{"formula": "MgCoPtGa₂", "sg": "No. 46", "xc": "ML-r2SCAN", "resistivity scaling figure of merit ρλ for the best axis [×10⁻¹⁶ Ω m²]": 17.0}
{"formula": "Zr₁₈Ni₁₃Sn₈Pd₄", "sg": "No. 194", "xc": "ML-r2SCAN", "resistivity scaling figure of merit ρλ for the best axis [×10⁻¹⁶ Ω m²]": 23.0}
{"formula": "Hf₆MgP₂", "sg": "No. 189", "xc": "ML-r2SCAN", "resistivity scaling figure of merit ρλ for the best axis [×10⁻¹⁶ Ω m²]": 12.9}
{"formula": "Cu5SnP", "sg": "P4/nmm", "xc": "ML-r2SCAN", "resistivity scaling figure of merit ρλ for the best axis [×10⁻¹⁶ Ω m²]": 12.2}
{"formula": "Ti₅InSn₃", "sg": "No. 193", "xc": "ML-r2SCAN", "resistivity scaling figure of merit ρλ for the best axis [×10⁻¹⁶ Ω m²]": 16.8}
{"formula": "Hf₃NiPd₂", "sg": "No. 123", "xc": "ML-r2SCAN", "resistivity scaling figure of merit ρλ for the best axis [×10⁻¹⁶ Ω m²]": 7.6}
{"formula": "Sr₂RuRhGa₆", "sg": "No. 71", "xc": "ML-r2SCAN", "resistivity scaling figure of merit ρλ for the best axis [×10⁻¹⁶ Ω m²]": 31.5}
{"formula": "FeCo₃In₂", "sg": "No. 65", "xc": "ML-r2SCAN", "resistivity scaling figure of merit ρλ for the best axis [×10⁻¹⁶ Ω m²]": 13.3}
{"formula": "Ca₄MgPd₅", "sg": "No. 123", "xc": "ML-r2SCAN", "resistivity scaling figure of merit ρλ for the best axis [×10⁻¹⁶ Ω m²]": 15.6}
{"formula": "La₂Cu₄SiSn₂As", "sg": "No. 194", "xc": "ML-r2SCAN", "resistivity scaling figure of merit ρλ for the best axis [×10⁻¹⁶ Ω m²]": 20.7}
{"formula": "Nb₅Sb₄", "sg": "No. 87", "xc": "ML-r²SCAN+rVV10", "resistivity scaling figure of merit ρλ for the best axis [×10⁻¹⁶ Ω m²]": 21.0}
{"formula": "SrPdVGa", "sg": "R3m", "xc": "ML-r2SCAN", "resistivity scaling figure of merit ρλ for the best axis [×10⁻¹⁶ Ω m²]": 18.7}
{"formula": "LaPd₄Ga₂", "sg": "No. 139", "xc": "ML-r2SCAN", "resistivity scaling figure of merit ρλ for the best axis [×10⁻¹⁶ Ω m²]": 12.5}
{"formula": "ScBe2B6", "sg": "P6/mmm", "xc": "ML-r2SCAN", "resistivity scaling figure of merit ρλ for the best axis [×10⁻¹⁶ Ω m²]": 10.0}
{"formula": "YZn₂Ga₄", "sg": "No. 65", "xc": "ML-r2SCAN", "resistivity scaling figure of merit ρλ for the best axis [×10⁻¹⁶ Ω m²]": 10.6}
{"formula": "La2As3Ga4Bi", "sg": "P-4m2", "xc": "ML-r2SCAN", "resistivity scaling figure of merit ρλ for the best axis [×10⁻¹⁶ Ω m²]": 17.6}
{"formula": "Y2SnN", "sg": "P63/mmc", "xc": "ML-r2SCAN", "resistivity scaling figure of merit ρλ for the best axis [×10⁻¹⁶ Ω m²]": 17.6}
{"formula": "VCu4Ag5Bi6Pd10", "sg": "I-4", "xc": "ML-r2SCAN", "resistivity scaling figure of merit ρλ for the best axis [×10⁻¹⁶ Ω m²]": 19.8}
{"formula": "Fe₂Ir₄Ga₃Ge", "sg": "No. 115", "xc": "ML-r2SCAN", "resistivity scaling figure of merit ρλ for the best axis [×10⁻¹⁶ Ω m²]": 14.5}
{"formula": "Ti₃AuSe₃", "sg": "No. 176", "xc": "ML-r2SCAN", "resistivity scaling figure of merit ρλ for the best axis [×10⁻¹⁶ Ω m²]": 28.0}
{"formula": "Ga3Al7", "sg": "C2/m", "xc": "ML-r2SCAN", "resistivity scaling figure of merit ρλ for the best axis [×10⁻¹⁶ Ω m²]": 6.16}
{"formula": "TiNb₆", "sg": "No. 166", "xc": "ML-r2SCAN", "resistivity scaling figure of merit ρλ for the best axis [×10⁻¹⁶ Ω m²]": 5.68}
{"formula": "Zr₇Hf", "sg": "No. 187", "xc": "ML-r2SCAN", "resistivity scaling figure of merit ρλ for the best axis [×10⁻¹⁶ Ω m²]": 14.4}
{"formula": "YMg₂Zn₂", "sg": "No. 139", "xc": "ML-r2SCAN", "resistivity scaling figure of merit ρλ for the best axis [×10⁻¹⁶ Ω m²]": 9.4}